Y$_{3}$BS$_{2}$ (No. 70); ML-r²SCAN; calculated density 4.5 g cm⁻³